Surrogate-model predictions for possibly hypothetical materials (not first-principles results)

Task: estimate the ML model of a dielectric-dependent hybrid + spin-orbit coupling result for the interface of Ba0.5Sr0.5TiO3 with NaTa0.5Sb0.5O3 on BaTi0.25Ge0.75O3(001) (remark: this method failed a lab check).
Answer: band offset CBM(NaTa0.5Sb0.5O3) − CBM(Ba0.5Sr0.5TiO3) 0.9 eV

Q: What does ML-r2SCAN with HSE06 band edges give for O-site N in Sr2In2O5 (C2/m, monoclinic) (in the growth that favours it most) (remark: further charges may be stable)?
A: The formation energy with the Fermi level at midgap is 2.6 eV.

Q: What does ML-r2SCAN give for Na2Ca15Si3Sn15Se12 (P-1, triclinic)?
A: The K0 is 44 GPa.

Q: What does ML-HSE06 + spin-orbit coupling give for the interface of InAsP (12.5% P) with In0.5Al0.0625Ga0.4375Sb on GaSb(001) (remark: this method failed a lab check)?
A: The band offset VBM(InAs0.875P0.125) − VBM(In0.5Al0.0625Ga0.4375Sb) is -0.7 eV.

Task: estimate the ML-r2SCAN+rVV10 result for the (0001) surface of V3Te4 (P63/m).
Answer: surface energy per unit area 0.6 J m-2

Q: What does ML-HSE06 give for a native Mo interstitial in BaGeMoO6 (P312, trigonal) (remark: further charges may be stable)?
A: The (0/+1) donor level above the valence band is 3.1 eV.

Task: estimate the ML-r2SCAN+rVV10 result for Sr3Cu2Ge2S8 (P-1, triclinic) (temperature: 300).
Answer: average lattice thermal conductivity κL at 300 K without isotope scattering (Boltzmann transport equation, r2SCAN) 1.1 W/m-K

Task: estimate the ML-r2SCAN result for a single tantalum impurity atom in fcc Ru.
Answer: solution energy relative to the elemental solute -1.1 eV

Task: estimate the ML-r2SCAN result for Mo and Ca on each other's sites in Ca3Hg3Mo2W4O24 (Pmma) (charge: 0).
Answer: ΔE for site exchange of a nearby atom pair 3.9 eV

Task: estimate the ML-r2SCAN result for the (150) surface of YAg5Ni (Cmcm).
Answer: nitrogen adsorption energy calculated with the r²SCAN functional -0.3 eV

Task: estimate the ML-r2SCAN+rVV10 result for Y3RuSb6 (Pbcm).
Answer: shear modulus of elasticity 42 GPa

Q: What does ML-r2SCAN+rVV10 give for glassy Si62Mg34H4 (2.569 g/cm3) (remark: a learned potential made the glass)?
A: The Young's modulus (Y) is 100 GPa.

Q: What does ML-r2SCAN+rVV10 give for a (114) slab of CsCdIn3 (I4mm, tetragonal)?
A: The surface energy per unit area is 0.6 J m-2.

Q: What does ML-DD-RSH-CAM give for Sn on Te's site in Cd7ZnTe8 (F-43m) (remark: further charges may be stable)?
A: The (-1/0) acceptor level above the valence band is 1.3 eV.

Task: estimate the ML-r2SCAN result for a (110) slab of ScAlTeO6 (P4_2nm, tetragonal) (from the bulk band edges).
Answer: ionization energy 8.1 eV

Q: What does ML-r2SCAN+rVV10 with HSE06 band edges give for trigonal MgAl2C2 (0001) with a rhombohedral NaHoS2 (0001) overlayer (remark: 4f levels left out)?
A: The band offset VBM(NaHoS2) − VBM(MgAl2C2) is -0.4 eV.